Estimated by a model fitted to DFT

1. Pd₃S(110) [Cmcm]/Li₂S(110) [Fm3̄m]: estimated r2SCAN+rVV10 (remark: this method failed a lab check: work of separation) interface separation energy 1.1 J m-2